# Learned estimates of DFT results (not simulated directly)

We ran ML-r2SCAN meta-GGA on amorphous B87Al13 oxide (remark: a learned potential made the glass) and found that its dielectric constant κ (static) is 3.8.
When a-(TiO<sub>2</sub>)<sub>0.837</sub>(Al<sub>2</sub>O<sub>3</sub>)<sub>0.134</sub>(Ta<sub>2</sub>O<sub>5</sub>)<sub>0.029</sub> is calculated with ML-r2SCAN meta-GGA (remark: a learned potential made the glass), the dielectric constant κ (static) is 24.
When a-(SiO<sub>2</sub>)<sub>0.426</sub>(Nb<sub>2</sub>O<sub>5</sub>)<sub>0.174</sub>(HfO<sub>2</sub>)<sub>0.284</sub>(Y<sub>2</sub>O<sub>3</sub>)<sub>0.116</sub> is calculated with ML-r2SCAN meta-GGA (remark: a learned potential made the glass), the dielectric constant κ (static) is 13.
We ran ML-r2SCAN meta-GGA on a-(GeO<sub>2</sub>)<sub>0.443</sub>(In<sub>2</sub>O<sub>3</sub>)<sub>0.198</sub>(WO<sub>3</sub>)<sub>0.204</sub>(SiO<sub>2</sub>)<sub>0.156</sub> (remark: a learned potential made the glass) and found that its dielectric constant κ (static) is 10.
When amorphous W74Ba16Nb10 oxide is calculated with ML-r2SCAN meta-GGA (remark: a learned potential made the glass), the dielectric constant κ (static) is 11.
When a-(HfO<sub>2</sub>)<sub>0.649</sub>(SiO<sub>2</sub>)<sub>0.157</sub>(BaO)<sub>0.147</sub>(Al<sub>2</sub>O<sub>3</sub>)<sub>0.047</sub> is calculated with ML-r2SCAN meta-GGA (remark: a learned potential made the glass), the dielectric constant κ (static) is 14.
We ran ML-r2SCAN meta-GGA on a-Al<sub>0.43</sub>Ca<sub>0.27</sub>Mg<sub>0.24</sub>Si<sub>0.06</sub>O<sub>1.008</sub>N<sub>0.178</sub> (remark: a learned potential made the glass) and found that its dielectric constant κ (static) is 10.
When a-(TiO<sub>2</sub>)<sub>0.586</sub>(HfO<sub>2</sub>)<sub>0.366</sub>(Y<sub>2</sub>O<sub>3</sub>)<sub>0.047</sub> is calculated with ML-r2SCAN meta-GGA (remark: a learned potential made the glass), the dielectric constant κ (static) is 25.
We ran ML-r2SCAN meta-GGA on a-(Bi<sub>2</sub>O<sub>3</sub>)<sub>0.236</sub>(ZnO)<sub>0.378</sub>(SnO<sub>2</sub>)<sub>0.27</sub>(Al<sub>2</sub>O<sub>3</sub>)<sub>0.115</sub> (remark: a learned potential made the glass) and found that its dielectric constant κ (static) is 18.
When a-Ga<sub>44</sub>Se<sub>33</sub>S<sub>23</sub> is calculated with ML-r2SCAN meta-GGA (remark: a learned potential made the glass), the dielectric constant κ (static) is 11.
We ran ML-r2SCAN meta-GGA on amorphous W87Hf13 oxynitride with 22% N (remark: a learned potential made the glass) and found that its dielectric constant κ (static) is 15.
When a-Al<sub>0.43</sub>Hf<sub>0.36</sub>Sc<sub>0.14</sub>Ba<sub>0.07</sub>O<sub>1.388</sub>N<sub>0.172</sub> is calculated with ML-r2SCAN meta-GGA (remark: a learned potential made the glass), the dielectric constant κ (static) is 15.
We ran ML-r2SCAN meta-GGA on amorphous P4Ag90Te6 (remark: a learned potential made the glass) and found that its dielectric constant κ (static) is 19.
We ran ML-r2SCAN meta-GGA on amorphous Si54In32Co14 oxide (remark: a learned potential made the glass) and found that its dielectric constant κ (static) is 8.
We ran ML-r2SCAN meta-GGA on a-(SiO<sub>2</sub>)<sub>0.697</sub>(La<sub>2</sub>O<sub>3</sub>)<sub>0.143</sub>(TiO<sub>2</sub>)<sub>0.16</sub> (remark: a learned potential made the glass) and found that its dielectric constant κ (static) is 10.
We ran ML-r2SCAN meta-GGA on a-(SnO<sub>2</sub>)<sub>0.658</sub>(La<sub>2</sub>O<sub>3</sub>)<sub>0.248</sub>(Al<sub>2</sub>O<sub>3</sub>)<sub>0.094</sub> (remark: a learned potential made the glass) and found that its dielectric constant κ (static) is 17.
We ran ML-r2SCAN meta-GGA on amorphous Al45Hf33Ti22 oxide (remark: a learned potential made the glass) and found that its dielectric constant κ (static) is 16.
We ran ML-r2SCAN meta-GGA on a-(Nb<sub>2</sub>O<sub>5</sub>)<sub>0.54</sub>(B<sub>2</sub>O<sub>3</sub>)<sub>0.46</sub> (remark: a learned potential made the glass) and found that its dielectric constant κ (static) is 13.
We ran ML-r2SCAN meta-GGA on a-Zr<sub>0.87</sub>Sc<sub>0.13</sub>O<sub>0.83</sub>N<sub>0.736</sub> (remark: a learned potential made the glass) and found that its dielectric constant κ (static) is 29.
We ran ML-r2SCAN meta-GGA on amorphous Ta59Nb41 oxynitride with 39% N (remark: a learned potential made the glass) and found that its dielectric constant κ (static) is 27.
When a-(Al<sub>2</sub>O<sub>3</sub>)<sub>0.471</sub>(ZrO<sub>2</sub>)<sub>0.426</sub>(HfO<sub>2</sub>)<sub>0.103</sub> is calculated with ML-r2SCAN meta-GGA (remark: a learned potential made the glass), the dielectric constant κ (static) is 14.
When amorphous Ta83Sr17 oxide is calculated with ML-r2SCAN meta-GGA (remark: a learned potential made the glass), the dielectric constant κ (static) is 18.
When amorphous Sn56Co24In20 oxide is calculated with ML-r2SCAN meta-GGA (remark: a learned potential made the glass), the dielectric constant κ (static) is 15.
We ran ML-r2SCAN meta-GGA on a-Hf<sub>40</sub>Ta<sub>26</sub>Se<sub>34</sub> (remark: a learned potential made the glass) and found that its dielectric constant κ (static) is 19.